Estimated by a model fitted to DFT

Within estimated r2SCAN, migration of the cadmium interstitial in ordered zinc-blende SiGe (charge state 0) is found to have a migration barrier of 1.04 eV.
Within ML-HSE06, a pair made of boron-site niobium and an interstitial copper atom in c-BN is found to have a binding energy for Nb_{B}^0 + Cu_{i}^+ ⇌ (Nb_{B}–Cu_{i})^+ (positive means attraction) of 1.41 eV.
Within ML-estimated HSE06, a pair made of gallium-site yttrium and an interstitial hydrogen atom in GaN is found to have a binding energy for Y_{Ga}^0 + H_{i}^+ ⇌ (Y_{Ga}–H_{i})^+ (positive means attraction) of 0.54 eV.
A pair made of indium-site titanium and an interstitial manganese atom in bixbyite In2O3 (Ia-3, #206) was studied in surrogate HSE06 (remark: shallow levels aren't counted), where its (3+/4+) thermodynamic transition level above the valence band edge equals 1.07 eV.
Within ML-estimated HSE06, a pair made of silicon-site arsenic and silicon-site copper in alpha-quartz SiO2 (remark: shallow levels aren't counted) is found to have a (2-/-) thermodynamic transition level below the conduction band edge of 3.39 eV.
Within ML-HSE06, N on O's site next to interstitial Cr in α-Al2O3 (R-3c) (remark: shallow levels aren't counted) is found to have a (4+/5+) thermodynamic transition level below the conduction band edge of 7.97 eV.
Within ML-estimated HSE06, As on Si's site next to interstitial Be in Si2N2O (Cmc21) is found to have a binding energy for As_{Si}^3- + Be_{i}^0 ⇌ (As_{Si}–Be_{i})^3- (positive means attraction) of 2.12 eV.
Migration of the hafnium interstitial in ZnTe (charge state +1) was studied in ML-estimated HSE06, where its migration barrier equals 1.69 eV.
A pair made of oxygen-site chlorine and an interstitial cobalt atom in monoclinic ZrO2 (P21/c, #14) was studied in ML-HSE06, where its binding energy for Cl_{O}^3+ + Co_{i}^3+ ⇌ (Cl_{O}–Co_{i})^6+ (positive means attraction) equals -1.22 eV.
A pair made of silicon-site zirconium and an interstitial sodium atom in beta-Si3N4 (P63/m, #176) was studied in surrogate HSE06, where its binding energy for Zr_{Si}^- + Na_{i}^+ ⇌ (Zr_{Si}–Na_{i})^0 (positive means attraction) equals 1.02 eV.
Within ML-predicted HSE06, Al on Zn's site next to Ta on Zn's site in zinc-blende ZnS (F-43m) is found to have a binding energy for Al_{Zn}^+ + Ta_{Zn}^+ ⇌ (Al_{Zn}–Ta_{Zn})^2+ (positive means attraction) of -0.32 eV.
A pair made of germanium-site silicon and germanium-site yttrium in α-quartz GeO2 (P3121, #152) was studied in surrogate HSE06, where its binding energy for Si_{Ge}^0 + Y_{Ge}^+ ⇌ (Si_{Ge}–Y_{Ge})^+ (positive means attraction) equals 0.48 eV.